| Formula | Symmetry | Theory | Remark | Result |
|---|---|---|---|---|
| tetragonal Y₂Ir₂Ge | P4/mbm | ML-r2SCAN+rVV10 | - | bulk modulus B 133 GPa |
| tetragonal Ru₂Se₃ | P4/m | ML-r2SCAN, quasi-harmonic to first order | - | r²SCAN orientation-averaged coefficient of linear thermal expansion at 300 K 7.5 ppm/°C |
| Co(0001)/Mo-terminated Mo₃Si(001) interface | - | ML-r2SCAN+rVV10 | this method failed a lab check | work of separation 4.00 J/m^2 |
| La4Pd2HfTe8 | I-4 | ML-r2SCAN+rVV10 | - | predicted band-gap energy 0.93 eV |